Sn2InSc (P4/mmm) by ML-r2SCAN meta-GGA -> bulk modulus K 64 GPa
Zr2PON (P4/nmm) by ML-r2SCAN meta-GGA -> bulk modulus K 174 GPa
Cs2CdTe2 (Ibam) by ML-r2SCAN+rVV10 -> bulk modulus K 16.0 GPa
In4Ga2La3 (C2/m) by ML-r2SCAN meta-GGA -> bulk modulus K 60 GPa
Sn2Pt2TaSc (Pmn2_1) by ML-r2SCAN meta-GGA -> bulk modulus K 148 GPa
Be7Nd6K12Si5S24O8 (P-1) by ML-r2SCAN meta-GGA -> bulk modulus K 43.2 GPa
Ir5K (P6/mmm) by ML-r2SCAN meta-GGA -> bulk modulus K 177 GPa
Pd2Cr3 (I4/mmm) by ML-r2SCAN meta-GGA -> bulk modulus K 137 GPa